Surrogate-model predictions

estimated r²SCAN+rVV10 run on Hf2Si(211) [I4/mcm] on a RbCl(100) [Fm-3m] substrate (remark: this method failed a lab check: work of separation) finished: work of separation = 0.52 J/m²
estimated r²SCAN+rVV10 run on P6/mmm YGa2(0001) on Fm-3m ThN(100) finished: work of separation = 1.95 J/m²